* Ba2MnS5Y in #36: ML-r2SCAN+rVV10 mh 3.9 m0
* RbSeO2F in Pnma: ML-r²SCAN shear elastic modulus 9.1 GPa
* BaCu2Se2 in Pnma, Co on Cu's site, in the growth that favours it most: ML-r2SCAN with HSE06 band edges (remark: further charges may be stable) midgap formation energy 0.81 eV
* Ta–As–Se glass (26 at.% Ta, 34 at.% As and 40 at.% Se): ML-r²SCAN (remark: a learned potential made the glass) static dielectric constant ε0 16.3
* Al2BaIn2 in #129: ML-HSE predicted bandgap energy 0.00 eV
* indium borate in #155, indium vacancy defect, in the growth that favours it most: ML-r2SCAN with HSE06 band edges (remark: further charges may be stable) midgap formation energy 5.35 eV
* AuGa3Nb2 in #194: ML-r²SCAN αV/3 at 300 K 10.2 ppm/°C
* C3Ca2Ru2 in #14: ML-r²SCAN plasma energy ħω_p 2.32 eV
* amorphous Ta46Y29Si25 oxynitride with 50% N: ML-r²SCAN (remark: a learned potential made the glass) static dielectric constant ε0 19.4
* GaLa4Ni2Ru in #2: ML-r²SCAN predicted bandgap energy 0.00 eV
* Ge4Sn4Sr3 in #71, germanium–tin anti-site defect pair, charge: 0: ML-r²SCAN antisite pair formation energy (nearby sites) -0.04 eV
* glassy Fe–Ta–Si (61 at.% Fe, 14 at.% Ta and 25 at.% Si): ML-r²SCAN (remark: a learned potential made the glass; the modulus is about 15% above a fully relaxed glass's) E 166 GPa